# Approximate values from a learned model

- LiNbO3(11−20)–NiAl(110) interface: ML-r²SCAN+rVV10 (remark: this method failed a lab check) work of separation 1.09 J/m²
- Ta-terminated Ta2N(0001)–CuPd(110) interface: ML-r²SCAN+rVV10 (remark: this method failed a lab check) work of separation 5.02 J/m²
- Al-terminated Ti2AlN(0001)–Re(0001) interface: ML-r²SCAN+rVV10 (remark: this method failed a lab check) work of separation 4.34 J/m²
- MoSi2(001)–CuPd(110) interface: ML-r²SCAN+rVV10 (remark: this method failed a lab check) work of separation 3.89 J/m²
- CuAu(101) on C-ended WC(0001) (tungsten carbide structure): ML-r²SCAN+rVV10 (remark: this method failed a lab check) work of separation 3.34 J/m²
- NiAl(110) on VB(111) (CrB structure): ML-r²SCAN+rVV10 (remark: this method failed a lab check) work of separation 3.83 J/m²
- Zn(0001) on ZnTiO3(10−14) (ilmenite structure): ML-r²SCAN+rVV10 (remark: this method failed a lab check) work of separation 0.61 J/m²
- TiSi-terminated Ti5Si3(0001)–Al(001) interface: ML-r²SCAN+rVV10 (remark: this method failed a lab check) work of separation 2.62 J/m²